Machine-learning estimates, not calculations

- ZnSe, Sn_Zn-V_Zn pair [0], zinc-blende: ML-estimated HSE06 migration enthalpy 1.66 eV
- SiO2, Hf interstitial with charge 0, α-quartz: ML-HSE06 migration energy 1.52 eV
- Si [Fd-3m], Sn migration by the vacancy mechanism, diamond-cubic, on Si's site, paired with a vacancy of Si, charge +2: surrogate HSE06 long-range migration barrier 1.8 eV
- HfO2, +2 state of Fe_int, monoclinic: ML-estimated HSE06 migration enthalpy 3.47 eV